Estimates for ideal, clean interfaces

Crystal; Theory; Remark; Work of separation [J/m²]
R-3m As(0001) on Fd-3m Si(111); estimated r2SCAN+rVV10; this method failed a lab check: work of separation; 1.38
β-ThCl4(101) with a NaCl-type InTe(100) overlayer; estimated r2SCAN+rVV10; this method failed a lab check: work of separation; 0.21
R-3m RbTmS2(0001) on C2/m AlNbO4(110); estimated r2SCAN+rVV10; -; 0.38
P63/mmc Nb2GaC(0001) on I4/m Zr5Te4(100); estimated r2SCAN+rVV10; -; 1.96
cubic MgAl2O4(100) with a B3 BeTe(110) overlayer; estimated r2SCAN+rVV10; -; 2.01
monoclinic V2O5(001) with a rhombohedral RbDyS2(0001) overlayer; estimated r2SCAN+rVV10; -; 0.53
Zn(0001) on B2O3(01−11) (trigonal boria structure); estimated r2SCAN+rVV10; this method failed a lab check: a work of adhesion's change between two substrates; 0.25
rutile-type IrO2(100) with an orthorhombic SrSn(111) overlayer; estimated r2SCAN+rVV10; -; 2.64
cubic TiRu(100) with a hexagonal NdGa2(10-12) overlayer; estimated r2SCAN+rVV10; -; 3.98
hexagonal Nb2GaC(0001) with a hexagonal NbB2(10-11) overlayer; estimated r2SCAN+rVV10; -; 4.63
hexagonal LaSeF(0001) with a hexagonal Ti2AlC(0001) overlayer; estimated r2SCAN+rVV10; this method failed a lab check: work of separation; 1.32
Pnma Cr3C2(001) on P4/nmm HfSiS(001); estimated r2SCAN+rVV10; -; 2.17
Fm-3m PbS(100) on Pnnm FeP2(101); estimated r2SCAN+rVV10; -; 0.92
tetragonal Ga2Te5(121) with a cubic ScAl3(100) overlayer; estimated r2SCAN+rVV10; this method failed a lab check: work of separation; 1.48
tetragonal TmOI(001) with a rhombohedral CsICl2(10-11) overlayer; estimated r2SCAN+rVV10; -; 0.15
P6/mmm LaZn5(10-10) on Cmcm Fe3Al2Si4(001); estimated r2SCAN+rVV10; -; 2.89